A fitted model's guesses for possibly hypothetical materials (not first-principles results):

We ran ML-r²SCAN+rVV10 on orthorhombic RbAuUTe3 in #63 and found that its effective mass of a hole (m*_h) is 2.06 m_e.
We ran ML-HSE06 with spin-orbit coupling where it matters, averaged at 300 K, over all directions on triclinic Be3Zn2GeWN6 in #2 and found that its avg. m_h* at the HSE06 level is 0.69 m_e.
When Ba2LaRuO6 in R-3 is calculated with ML-r2SCAN, the effective mass of a hole (m*_h) is 3.3 m_e.
When tetragonal NH4ScF4 in #135 is calculated with ML-r²SCAN+rVV10, the effective mass of a hole (m*_h) is 6.4 m_e.
We ran ML-r²SCAN+rVV10 on triclinic H20PbC20O9 in #1 and found that its effective mass of a hole (m*_h) is 6.6 m_e.
When triclinic K3ScBr6 in #2 is calculated with ML-r²SCAN+rVV10, the effective mass of a hole (m*_h) is 6.8 m_e.
When monoclinic ZnIn2Te2Se2 in #5 is calculated with ML-r²SCAN+rVV10, the effective mass of a hole (m*_h) is 0.45 m_e.
We ran ML-r²SCAN+rVV10 on monoclinic LaBi3S6 in #11 and found that its effective mass of a hole (m*_h) is 1.40 m_e.
We ran ML-r²SCAN+rVV10 on tetragonal K2Rb2OI2 in #139 and found that its effective mass of a hole (m*_h) is 1.89 m_e.
When monoclinic C4H12I4OsS2 in #14 is calculated with ML-r²SCAN+rVV10, the effective mass of a hole (m*_h) is 5.5 m_e.
We ran ML-r2SCAN on monoclinic BiRh3O6 in #12 and found that its effective mass of a hole (m*_h) is 2.25 m_e.
We ran ML-r²SCAN+U+rVV10 on FeCo3I4Cl6 in Pnnm and found that its effective mass of a hole (m*_h) is 2.23 m_e.
When monoclinic KAgGeS3 in #7 is calculated with ML-r2SCAN, the effective mass of a hole (m*_h) is 1.63 m_e.
When CuCo2SbO6 in P1 is calculated with ML-r²SCAN+U, the effective mass of a hole (m*_h) is 4.6 m_e.
When triclinic Na10Cr2In2Te8Se in #2 is calculated with ML-r²SCAN+rVV10, the effective mass of a hole (m*_h) is 4.2 m_e.
We ran ML-r2SCAN on orthorhombic Na2S5 in #62 and found that its effective mass of a hole (m*_h) is 2.33 m_e.
When orthorhombic CaCdSiSe4 in #40 is calculated with ML-r²SCAN+rVV10, the effective mass of a hole (m*_h) is 0.89 m_e.
We ran ML-r²SCAN+rVV10 on monoclinic C12H10AgN3O5 in #5 and found that its effective mass of a hole (m*_h) is 7.8 m_e.
We ran ML-r2SCAN on tetragonal SrEuH2Br2 in #99 and found that its effective mass of a hole (m*_h) is 44 m_e.
When tetragonal C10Cs6Cl6ZnN2 in #117 is calculated with ML-r²SCAN+rVV10, the effective mass of a hole (m*_h) is 7.2 m_e.
When triclinic C16H28Ni3N2O24 in #2 is calculated with ML-r²SCAN+rVV10, the effective mass of a hole (m*_h) is 10.9 m_e.
When hexagonal Ba3SrZr6Tl2O18 in #187 is calculated with ML-r²SCAN+U, the effective mass of a hole (m*_h) is 2.57 m_e.
When orthorhombic La3NS3 in #62 is calculated with ML-r2SCAN, the effective mass of a hole (m*_h) is 2.13 m_e.
We ran ML-r²SCAN+rVV10 on tetragonal CaCdSe2 in #122 and found that its effective mass of a hole (m*_h) is 1.57 m_e.